* C6H18N2S10W2V2 (P21/c): ML-r²SCAN+U+rVV10 hole mass 8.8 m_e